{"compound": "C18H10Br2N2O2", "space_group": "P-1, no. 2", "method": "ML-r²SCAN+rVV10 shifted to the HSE06 gap", "photovoltaic efficiency limit of a 0.5 μm film from direct optical transitions [%]": 13.3}
{"compound": "La3PO3", "space_group": "C2/m, no. 12", "method": "ML-r²SCAN shifted to the HSE06 gap", "photovoltaic efficiency limit of a 0.5 μm film from direct optical transitions [%]": 22.5}
{"compound": "Cs6KLiC4O12", "space_group": "P2, no. 3", "method": "ML-r²SCAN shifted to the HSE06 gap", "photovoltaic efficiency limit of a 0.5 μm film from direct optical transitions [%]": 0.0}
{"compound": "C12H26Cl2N2Se4Pd", "space_group": "P-1, no. 2", "method": "ML-r²SCAN+rVV10 shifted to the HSE06 gap", "photovoltaic efficiency limit of a 0.5 μm film from direct optical transitions [%]": 1.1}
{"compound": "C2H14N6O6As2Zn", "space_group": "Fdd2, no. 43", "method": "ML-r²SCAN+rVV10 shifted to the HSE06 gap", "photovoltaic efficiency limit of a 0.5 μm film from direct optical transitions [%]": 0.0}
{"compound": "CsNaHgH4", "space_group": "P21/m", "method": "ML-r²SCAN+rVV10 shifted to the HSE06 gap", "photovoltaic efficiency limit of a 0.5 μm film from direct optical transitions [%]": 0.1}
{"compound": "CoWO3(BO3)", "space_group": "P1, no. 1", "method": "ML-r²SCAN+U shifted to the HSE06 gap", "photovoltaic efficiency limit of a 0.5 μm film from direct optical transitions [%]": 7.0}
{"compound": "Ba3FeTaO7", "space_group": "I4mm, no. 107", "method": "ML-r²SCAN+U shifted to the HSE06 gap", "photovoltaic efficiency limit of a 0.5 μm film from direct optical transitions [%]": 0.9}
{"compound": "Ge2Te2Se", "space_group": "Fdd2, no. 43", "method": "ML-r²SCAN+rVV10 shifted to the HSE06 gap", "photovoltaic efficiency limit of a 0.5 μm film from direct optical transitions [%]": 24.8}
{"compound": "Ti2ON2", "space_group": "P1, no. 1", "method": "ML-r²SCAN shifted to the HSE06 gap", "photovoltaic efficiency limit of a 0.5 μm film from direct optical transitions [%]": 14.2}
{"compound": "TlPaCl5", "space_group": "C2/c, no. 15", "method": "ML-r²SCAN+rVV10 shifted to the HSE06 gap", "photovoltaic efficiency limit of a 0.5 μm film from direct optical transitions [%]": 0.1}
{"compound": "Sr3ZnO6", "space_group": "R-3, no. 148", "method": "ML-r²SCAN shifted to the HSE06 gap", "photovoltaic efficiency limit of a 0.5 μm film from direct optical transitions [%]": 1.0}
{"compound": "Ni2PaPuO8", "space_group": "Cmmm, no. 65", "method": "ML-r²SCAN shifted to the HSE06 gap", "photovoltaic efficiency limit of a 0.5 μm film from direct optical transitions [%]": 18.0}
{"compound": "Si3H10CdCl2O2S", "space_group": "Pna21, no. 33", "method": "ML-r²SCAN+rVV10 shifted to the HSE06 gap", "photovoltaic efficiency limit of a 0.5 μm film from direct optical transitions [%]": 0.0}
{"compound": "CsLaCuBr6", "space_group": "Ibca, no. 73", "method": "ML-r²SCAN+rVV10 shifted to the HSE06 gap", "photovoltaic efficiency limit of a 0.5 μm film from direct optical transitions [%]": 21.0}
{"compound": "Cs2RbTa3P6O24", "space_group": "P-1, no. 2", "method": "ML-r²SCAN shifted to the HSE06 gap", "photovoltaic efficiency limit of a 0.5 μm film from direct optical transitions [%]": 0.0}